Estimates, from a fitted model

compound | ML-estimated energy gap [eV]
Se$_2$Ni$_3$CoO$_8$ [P-1]: 3.17
Al$_2$Se$_{2.9}$S$_{0.1}$: 3.16
AsCuO3: 2.60
HfFeS3: 1.02
BiAg$_2$Cl$_5$: 2.80
Sb$_{0.81}$Bi$_{0.19}$SI: 1.73
Hg$_2$GeCl$_4$: 3.23
K2H5AsO6: 5.31
Cs$_{1.7}$Rb$_{0.3}$MoCl$_6$ [Fm-3m]: 1.73
BaNb2Bi2O9: 3.39
Cd4P2F3: 1.85
Pb0.37Sn0.63Se: 0.20
CrErMg3Nb3O13: 2.88
YH$_3$N$_2$: 3.56
PdErSb [P-62m]: 0.23
Tb2.91Ce0.09ErS6: 2.05